Estimates for ideal, clean interfaces

{"formula": "cubic TaN(100) with a cubic LiTl(100) overlayer", "xc": "surrogate r2SCAN+rVV10", "work of separation [J/m^2]": 1.17}
{"formula": "cubic FeRh(100) with a cubic PrMg(111) overlayer", "xc": "surrogate r2SCAN+rVV10", "work of separation [J/m^2]": 3.09}
{"formula": "tetragonal CuAl2(101) with a hexagonal Ti2AlN(0001) overlayer", "xc": "surrogate r2SCAN+rVV10", "work of separation [J/m^2]": 3.91}
{"formula": "Fm-3m Pd(111) on I-42d ZnSnAs2(110)", "xc": "surrogate r2SCAN+rVV10", "remark": "this method failed a lab check: work of separation", "work of separation [J/m^2]": 2.49}
{"formula": "rhombohedral B(01-12) with a monoclinic Al2Ge2O7(11-1) overlayer", "xc": "surrogate r2SCAN+rVV10", "work of separation [J/m^2]": 2.43}
{"formula": "rhombohedral NaRhO2(0001) with a cubic Pt(111) overlayer", "xc": "surrogate r2SCAN+rVV10", "remark": "this method failed a lab check: work of separation", "work of separation [J/m^2]": 1.29}
{"formula": "tetragonal Ta4N5(100) with a tetragonal Zr2Ni(211) overlayer", "xc": "surrogate r2SCAN+rVV10", "work of separation [J/m^2]": 3.86}
{"formula": "hexagonal HfB2(10-11) with a cubic TaC(100) overlayer", "xc": "surrogate r2SCAN+rVV10", "work of separation [J/m^2]": 2.71}